Estimated by a model fitted to DFT

According to ML-estimated r2SCAN+rVV10, AlSb(110) (F-43m) on top of La2Hf2O7(110) (Fd-3m) has an ideal work of separation of 0.8 J/m^2.
At the ML-estimated r2SCAN+rVV10 level, Pm-3m Ni3Si(110) on I4/mmm NbGa3(112) shows an ideal work of separation of 4 J/m^2.
At the ML-estimated r2SCAN+rVV10 level, Ce(001) on rock salt-structured NaF(001) (remark: this method failed a lab check: a work of adhesion's change between two substrates) shows an ideal work of separation of 0.5 J/m^2.
At the ML-estimated r2SCAN+rVV10 level, Os(10-10) (P6_3/mmc) on top of TiAl(110) (P4/mmm) shows an ideal work of separation of 5.3 J/m^2.
According to ML-estimated r2SCAN+rVV10, Pm-3n Nb3Ge(100) on Im-3m Fe(100) has an ideal work of separation of 3.7 J/m^2.
According to ML-estimated r2SCAN+rVV10, Fd-3m PrPt2(100) on Cmc21 Rb2Se3(010) (remark: this method failed a lab check: work of separation) has an ideal work of separation of 1.7 J/m^2.
According to ML-estimated r2SCAN+rVV10, Cmcm CaTi2O4(001) on P-31c Ti3O(0001) has an ideal work of separation of 3 J/m^2.
According to ML-estimated r2SCAN+rVV10, MgSb2O6(100) (P4_2/mnm) on top of NaH(100) (Fm-3m) has an ideal work of separation of 0.6 J/m^2.
At the ML-estimated r2SCAN+rVV10 level, CuTe(001) (Pmmn) on top of IrSi(011) (Pnma) shows an ideal work of separation of 0.7 J/m^2.
According to ML-estimated r2SCAN+rVV10, LaRu2(111) (Fd-3m) on top of InSb(100) (F-43m) (remark: this method failed a lab check: work of separation) has an ideal work of separation of 2.4 J/m^2.
At the ML-estimated r2SCAN+rVV10 level, Sr(0001) (P6_3/mmc) on top of GeO2(10-10) (P3_121) (remark: this method failed a lab check: work of separation) shows an ideal work of separation of 3.8 J/m^2.
At the ML-estimated r2SCAN+rVV10 level, Pt2Si(101) (I4/mmm) on top of NbN(10-12) (P-6m2) shows an ideal work of separation of 3.6 J/m^2.
At the ML-estimated r2SCAN+rVV10 level, Mo5Si3(101) (I4/mcm) on top of FeP2(010) (Pnnm) (remark: this method failed a lab check: work of separation) shows an ideal work of separation of 3.6 J/m^2.
According to ML-estimated r2SCAN+rVV10, Ta2Se(001) (P4/nmm) on top of ScAs(100) (Fm-3m) has an ideal work of separation of 0.4 J/m^2.
At the ML-estimated r2SCAN+rVV10 level, Pd3B(110) (Pnma) on top of ThIr5(11-21) (P6/mmm) shows an ideal work of separation of 4.1 J/m^2.
According to ML-estimated r2SCAN+rVV10, MoSi2(001) (I4/mmm) on top of SrSi6N8(100) (Imm2) (remark: this method failed a lab check: work of separation) has an ideal work of separation of 2.2 J/m^2.
According to ML-estimated r2SCAN+rVV10, Zr(0001) on Si-ended Mo5Si3(110) (W5Si3 structure) (remark: this method has passed no lab check, and failed one on pairs that react) has an ideal work of separation of 3.7 J/m^2.
According to ML-estimated r2SCAN+rVV10, Al4CO4(110) (Cmc2_1) on top of P(010) (Cmce) has an ideal work of separation of 0.2 J/m^2.
At the ML-estimated r2SCAN+rVV10 level, BaO(100) (Fm-3m) on top of Cu2ZnSnS4(100) (I-4) shows an ideal work of separation of 0.6 J/m^2.
At the ML-estimated r2SCAN+rVV10 level, Sb(0001) on Al-terminated 312 MAX-structured Ti3AlC2(0001) (remark: this method has passed no lab check, and failed one on pairs that react) shows an ideal work of separation of 0.9 J/m^2.
According to ML-estimated r2SCAN+rVV10, Pd(001) on rock salt-structured KCl(001) (remark: this method failed a lab check: a work of adhesion's change between two substrates) has an ideal work of separation of 0.6 J/m^2.
According to ML-estimated r2SCAN+rVV10, P4/mmm FeNi(100) on Pm-3m ScPt(110) has an ideal work of separation of 3.1 J/m^2.
According to ML-estimated r2SCAN+rVV10, Ag(100) (Fm-3m) on top of BaNb4O6(100) (P4/mmm) has an ideal work of separation of 2.1 J/m^2.
At the ML-estimated r2SCAN+rVV10 level, Ti3AlN(110) (Pm-3m) on top of CoCr2O4(100) (Fd-3m) (remark: this method failed a lab check: work of separation) shows an ideal work of separation of 4.2 J/m^2.